Rough figures, taken from calculations and perturbed at random

Within approximate HSE06, a substitutional Hf impurity at the Si site paired with a substitutional Ge impurity at the Si site in α-quartz SiO2 is found to have a binding energy (positive if bound) for Ge_Si (q = -1) + Hf_Si (q = 0) ⇌ (Ge_Si–Hf_Si) (q = -1) of 0.16 eV. Within approximate HSE06, N on O's site next to interstitial H in monoclinic ZrO2 (P21/c) (remark: N_O–H_i(+5) may not be converged) is found to have a (5+/2+) transition level above the valence band of 1 eV.